Machine-learning estimates for real and hypothetical materials

Compound  Symmetry  Case  Functional  Remark  Result
La10Bi2Te3N6  #1  -  ML-r2SCAN  -  energy of formation -1.6 eV per atom
CsK2InO3  #12  -  ML-r2SCAN  -  bulk modulus 38 GPa
Ag(111) on Al-ended LiAlO2(101) (γ-LiAlO2 structure)  -  -  ML-r²SCAN+rVV10 with HSE06 band edges  -  electron barrier 3.3 eV
a-SiO2/(Ge,Y)O_x/a-HfO2 (interlayer with Ge:Y = 50:50 and 3.6×10¹⁴ cations cm⁻²)  -  -  ML-r2SCAN  a learned potential made the glass; this method failed a lab check; the HfO2 is largely crystalline  threshold shift -0.19 V
LuGaHfO5  #62  at a temperature of 300 K  ML-r2SCAN  -  isotopically pure lattice thermal conductivity 6 W/(m K)
BiS2O3  #164  -  ML-HSE06+D3  -  estimated band gap 2.4 eV
amorphous Si65Hf27Ca8 oxynitride with 37% N  -  -  ML-r²SCAN+rVV10  a learned potential made the glass  Young's modulus 126 GPa
ZnWO4  P21/c  -  ML-r²SCAN+rVV10  -  bulk modulus 192 GPa